A fitted model's guesses for possibly hypothetical materials.

## a-Ti₀.₅₃Ta₀.₂₈Nb₀.₁₉O₂.₂₃
ML-r2SCAN results
remark: a learned potential made the glass
static k value: 26

## Ir₃Si(101)/Si(110) interface, fit 2
ML-r²SCAN+rVV10 results
remark: this method failed a lab check
work per unit area to separate the interface into two free surfaces: 4.3 J/m^2